A fitted model's guesses for known or invented materials (not calculations)

crystal & space group & theory & Abbe number \\
\hline
Ca2LiNbO8 & Pmma, orthorhombic & ML-r2SCAN shifted to the HSE06 gap + spin-orbit coupling & 36.3 \\
CaCl2F8 & P4/mcc, tetragonal & ML-r2SCAN+rVV10 shifted to the HSE06 gap & 35.9 \\
BeNbO6V & P-31c, trigonal & ML-r2SCAN shifted to the HSE06 gap & 8.2 \\
MgNiF4 & Cmcm & ML-r2SCAN+U shifted to the HSE06 gap & 85 \\
Ba4O6Pd & R-3c, rhombohedral & ML-r2SCAN shifted to the HSE06 gap & 14.0 \\
As3BiHO10Rb & C2, monoclinic & ML-r2SCAN+U shifted to the HSE06 gap & 33.9 \\
AgIn5Se8 & C2 & ML-r2SCAN+rVV10 shifted to the HSE06 gap & 9.1 \\
Al2FeO6Sr2 & C2/m, monoclinic & ML-r2SCAN+U shifted to the HSE06 gap & 39.5 \\
K2O3Se & P-1, triclinic & ML-r2SCAN+rVV10 shifted to the HSE06 gap & 40.0 \\
Ca2GeMg4O12Sn2 & Fdd2, orthorhombic & ML-r2SCAN shifted to the HSE06 gap & 43.7 \\
O8SnSr6 & Fm-3m, cubic & ML-r2SCAN with independent particles and HSE06's gap & 32.6 \\
GaMg2NaS4 & I-42m, tetragonal & ML-r2SCAN shifted to the HSE06 gap & 22.4 \\
C9H14ClN3O3 & P21, monoclinic & ML-r2SCAN+rVV10 shifted to the HSE06 gap & 28.4 \\
C12H20Cl8N2Ni3O2 & P-1 & ML-r2SCAN+rVV10 shifted to the HSE06 gap & 42.5 \\
Br4CoRb2 & Pnma, orthorhombic & ML-r2SCAN+U+rVV10 shifted to the HSE06 gap & 30.4 \\
C16H13FN2O4S & P-1 & ML-r2SCAN+rVV10 shifted to the HSE06 gap & 14.1 \\
BaCl30IK2RbZr2 & P4/mbm, tetragonal & ML-r2SCAN+rVV10 shifted to the HSE06 gap & 11.5 \\
ordered Cs0.5Rb1.5UO2F4 & C2/c, monoclinic & ML-r2SCAN shifted to the HSE06 gap + spin-orbit coupling & 55.3 \\
C13H32Br2Ir2O2 & P-6c2, hexagonal & ML-r2SCAN+rVV10 shifted to the HSE06 gap & 35.1 \\
BaK6S2Se2 & P1, triclinic & ML-r2SCAN+rVV10 shifted to the HSE06 gap & 12.7 \\
Al2O9ScY3 & P-3m1, trigonal & ML-r2SCAN shifted to the HSE06 gap & 48.2 \\
Mg2Na14Se9 & P-3, trigonal & ML-r2SCAN shifted to the HSE06 gap & 12.2 \\
Br4SnTl2 & R3, rhombohedral & ML-r2SCAN shifted to the HSE06 gap + spin-orbit coupling & 8.7 \\
C16H20MgO10 & P-1, triclinic & ML-r2SCAN+rVV10 shifted to the HSE06 gap & 20.4 \\